# Properties predicted by machine learning for materials that may not exist (not first-principles results)

[ML-r2SCAN] Al2Ca6Cs3K3P8 (#123): mean electron effective mass = 0.53 m_e
[ML-r2SCAN] Hf2O7P2 (#14): mean electron effective mass = 1.56 m_e
[ML-r2SCAN] AsBeLi (#216): mean electron effective mass = 0.34 m_e
[ML-r2SCAN] KGa3(SeO3)2F6 (I4/mmm): mean electron effective mass = 2.13 m_e